Estimated by a model fitted to DFT

Q: What does estimated r²SCAN+rVV10 give for Ti-terminated Ti2SnC(0001) covered by Ni(001) (remark: this method has passed no lab check, and failed one on pairs that react)?
A: The ideal work of separation (W_sep) is 5.25 J/m².

Task: estimate the estimated r²SCAN+rVV10 result for AgMg(110) on PtSi(111) (MnP structure) (remark: this method has passed no lab check, and failed one on pairs that react).
Answer: ideal work of separation (W_sep) 2.32 J/m²

Q: What does estimated r²SCAN+rVV10 give for cubic LaMg(100) with an orthorhombic Ir2Si(010) overlayer?
A: The separation work is 3.63 J/m².

Task: estimate the estimated r²SCAN+rVV10 result for rhombohedral AgScO2(0001) with a Fe2P-type Pd2Si(0001) overlayer (remark: this method failed a lab check: work of separation).
Answer: separation work 2.01 J/m²

Task: estimate the estimated r²SCAN+rVV10 result for SnSe(100) (Pnma) with a wurtzite-stannite Cu2ZnSiS4(110) overlayer.
Answer: separation work 0.31 J/m²

Task: estimate the estimated r²SCAN+rVV10 result for α-BaCu2Se2(101) with a monoclinic As2Te3(001) overlayer.
Answer: separation work 0.63 J/m²

Q: What does estimated r²SCAN+rVV10 give for cubic BaF2(111) with a tetragonal ZrSiSe(001) overlayer (remark: this method failed a lab check: work of separation)?
A: The separation work is 0.42 J/m².

Q: What does estimated r²SCAN+rVV10 give for orthorhombic GeS(100) with a tetragonal FeF2(001) overlayer?
A: The separation work is 0.48 J/m².

Task: estimate the estimated r²SCAN+rVV10 result for cubic GaAs(100) with an orthorhombic Y3Ge5(001) overlayer (remark: this method failed a lab check: work of separation).
Answer: separation work 2.05 J/m²

Q: What does estimated r²SCAN+rVV10 give for tetragonal YSi2(001) with a cubic Laves phase HfMo2(111) overlayer?
A: The separation work is 4.35 J/m².

Q: What does estimated r²SCAN+rVV10 give for P6422 TaSi2(10-10) on I41/a CaZnF4(101) (remark: this method failed a lab check: work of separation)?
A: The separation work is 1.68 J/m².

Q: What does estimated r²SCAN+rVV10 give for rhombohedral PdCoO2(01-12) with a tetragonal Ni3P(110) overlayer?
A: The separation work is 2 J/m².